Approximate values: calculated results with some random noise added.

The approximate DFT-r2SCAN value of the migration barrier (in all three dimensions) for interstitial Al diffusion in diamond-cubic germanium (charge state +1) is about 1.29 eV.
Next is interstitial Ru diffusion in bulk 2H-moly disulfide (charge state 0) (remark: At the highest saddle the closed shell isn't the lowest electronic state; If the spin changes on the way, to 2 unpaired electrons, the barrier in r2SCAN could be as low as 0.87 eV; If the spin changes on the way, to 2 unpaired electrons, the barrier in HSE06 could be as low as 0.78 eV), where approximate DFT-r2SCAN puts the migration barrier (within the (0 0 1) plane) at about 1.34 eV.
With the approximate DFT-r2SCAN functional, the migration barrier (in all three dimensions) for interstitial Pd diffusion in zinc-blende gallium monophosphide (charge state 0) works out to 0.63 eV.
The approximate DFT-r2SCAN prediction for the migration barrier (within the (0 0 1) plane) of interstitial Fe diffusion in ordered zinc-blende In0.5Ga0.5As (charge state +1, unpaired electrons: 3) (remark: The search reached its limit of time before it had tried every likely hop, so a lower path is likelier than usual) is about 0.6 eV.
We consider interstitial Co diffusion in corundum aluminum(III) oxide (charge state +1, unpaired electrons: 2), for which the approximate DFT-HSE06 migration barrier (within the (0 0 1) plane) is 2.9 eV.
Approximate DFT-HSE06 | interstitial Zr diffusion in β-trisilicon tetranitride (charge state +2, unpaired electrons: 2) | migration barrier (along [0 0 1]) | 1.2 eV
Going by approximate DFT-r2SCAN, the migration barrier (within the (0 0 1) plane) for interstitial H diffusion in rhombohedral yttrium oxide fluoride (charge state +1) should be about 0.01 eV.
Entry for Au migration by the interstitial mechanism in Y3Al5O12 (Ia-3d, garnet, charge +1): approximate DFT-HSE06 migration barrier (in all three dimensions) = about 0.99 eV.
With exchange and correlation described by approximate DFT-HSE06, the migration barrier (along [0 0 1]) for interstitial Sb diffusion in zircon-type ZrSiO4 (charge state +3) is 1.77 eV.
Approximate DFT-r2SCAN | migration of the Ag(Cu)–V(Cu) pair in fcc copper | migration barrier (in all three dimensions) | about 1.00 eV
For migration of the Ge(Al)–V(Al) pair in zinc-blende aluminium arsenide (charge state -2), the migration barrier (in all three dimensions) at the approximate DFT-r2SCAN level of theory is 2.7 eV.
Approximate DFT-HSE06 migration barrier (in all three dimensions) for Zn migration by the interstitial mechanism in Y2O3 (Ia-3, bixbyite, charge 0) (remark: In r2SCAN a form with the displaced host atom further from the guest, or the host further rearranged, lies up to 0.4 eV below the lowest compact form): about 0.1 eV.
Our approximate DFT-HSE06 estimate of the migration barrier (in all three dimensions) for Al migration by the vacancy mechanism in GaP (F-43m, zinc-blende, on Ga's site, paired with a vacancy of Ga, charge -3) is about 2.16 eV.
Approximate DFT-HSE06 | Br migration by the interstitial mechanism in AlAs (F-43m, zinc-blende, charge -1) | migration barrier (in all three dimensions) | 1.03 eV
